Predictions of a model fitted to DFT for known or invented materials:

ML-r2SCAN meta-GGA run on Bi2O5Zr (Aem2) finished: optical dielectric constant calculated with r2SCAN = 5.51
ML-HSE06 hybrid DFT run on AlN (P63mc), interstitial N (remark: further charges may be stable) finished: acceptor ionization energy (0/−) = 2.90 eV
ML-r²SCAN+rVV10 run on non-crystalline (K2O)0.521(Ga2O3)0.188(SnO2)0.154(ZnO)0.137 (remark: a learned potential made the glass) finished: ρ = 3.91 g/cc
ML-r²SCAN+rVV10 with HSE06 band edges run on antimonene monolayer in contact with Pd(110) (remark: this method failed a lab check) finished: Schottky barrier to the conduction band = 1.03 eV
ML-r²SCAN+rVV10 run on In3Se4 in bilayer form (remark: this method failed a lab check) finished: energy per unit area required to separate the layers = 0.324 J m⁻²
ML-r2SCAN meta-GGA run on (001)-oriented C10Sc4Sn2Zr17 surface (C2) finished: H adsorption energy (r2SCAN) = -1.46 eV
ML-r2SCAN meta-GGA run on Ba4BiSbTe (I212121) finished: lattice contribution to the thermal conductivity at 300 K (directional average, single isotope per element, r2SCAN + BTE) = 0.83 W/m-K
ML-r²SCAN+rVV10 run on amorphous Fe73Nb27 oxide (remark: a learned potential made the glass) finished: Young's modulus = 90 GPa
ML-r2SCAN meta-GGA run on Ca3Mg12Ru3Si (I4/mmm) finished: bulk modulus B = 50.6 GPa
ML-r²SCAN with HSE06 band edges run on B2S6Sr3 (C2/c), F on the S site, in the growth that favours it most (remark: further charges may be stable) finished: formation energy (E_F = E_g/2) = 1.34 eV
ML-r²SCAN+rVV10 run on B2 PrHg(100) grown on cubic ZnAl2O4(100), fit 2 (remark: this method failed a lab check) finished: work per unit area to separate the interface into two free surfaces = 3.60 J m⁻²
ML-rev-vdW-DF2 run on Zr14Ga12Ge3 (P-3m1) finished: estimated bandgap energy = 0.00 eV
an ML model of a learned potential run on amorphous Si72Mg24Ti4 oxynitride with 10% N finished: ρ = 2.48 g/cc
ML-r²SCAN+U run on AsO10Ta2V (P4/n) finished: modulus of elasticity in shear = 68 GPa
ML-r2SCAN meta-GGA run on (112)-oriented Gd2O5Zr surface (C2/c) finished: ionization potential = 6.05 eV
ML-r²SCAN+D3 run on non-crystalline Si14Sb15Te55Se16 (at.%) (remark: a learned potential made the glass) finished: estimated bandgap without tail states = 1.22 eV
ML-r2SCAN meta-GGA run on (001)-oriented InSc8 surface (C2/m) finished: vacuum work function = 3.49 eV
an ML model of a dielectric-dependent hybrid + spin-orbit coupling run on AgTa0.25Sb0.75O3/PbSnO3, (001) orientation, at the in-plane lattice constant of AgTa0.25Sb0.75O3 (remark: this method failed a lab check) finished: valence band offset E_v(first layer) − E_v(second layer) = -0.13 eV
ML-r²SCAN+rVV10 run on BeB2S4 (P42/m), (111) surface finished: ionization potential = 6.15 eV
an ML model of the study of adsorption in HSE06+D4 (starting from r²SCAN's structures) run on (110)-oriented Ag5Sn8 surface (I-43m) finished: H adsorption energy (HSE06+D4) = 0.18 eV
ML-r²SCAN with HSE06 band edges run on Mo3Si contact on AlN(0001) (remark: this method failed a lab check) finished: Schottky barrier to the conduction band = 2.43 eV
ML-r2SCAN meta-GGA run on ordered ZnSiAs1.5P0.5 (C2) finished: lattice contribution to the thermal conductivity at 300 K (directional average, single isotope per element, r2SCAN + BTE) = 21.6 W/m-K
ML-r²SCAN+rVV10 run on BiOI monolayer in contact with VN(100) finished: unrelaxed separation energy per unit area = 0.39 J m⁻²
ML-r²SCAN+rVV10 with HSE06 band edges run on Pm-3m ScRh3(111) on Imma MgB7(011) (remark: this method failed a lab check) finished: Schottky barrier to the conduction band = 1.08 eV
ML-r²SCAN+rVV10 run on monolayer BiOI on Ag(100) finished: unrelaxed separation energy per unit area = 0.50 J m⁻²
ML-r²SCAN with HSE06 band edges run on ReSi contact on diamond(110) (remark: this method failed a lab check) finished: Schottky barrier to the conduction band = 4.52 eV
ML-r²SCAN+rVV10 with HSE06 band edges run on V(110)/ZrSiO4(101) interface finished: Schottky barrier to the conduction band = 1.88 eV
ML-r2SCAN meta-GGA run on non-crystalline (SiO2)0.727(P2O5)0.136(MgO)0.136 (remark: a learned potential made the glass) finished: ε(0) = 4.38
ML-r2SCAN meta-GGA run on MnPt in contact with Al2O3 (remark: a learned potential made the glass) finished: unrelaxed interfacial separation energy per unit area = 1.67 J m⁻²
ML-r²SCAN+rVV10 run on C10H10BrNO3S (P-1) finished: estimated bandgap energy = 3.32 eV
ML-r²SCAN and r²SCAN+rVV10 run on Ba2GaSe5Ti (Cmc21) finished: static ε_r = 14.2
ML-r²SCAN+rVV10 run on bilayer VNi2Te2 (remark: this method failed a lab check) finished: energy per unit area required to separate the layers = 0.381 J m⁻²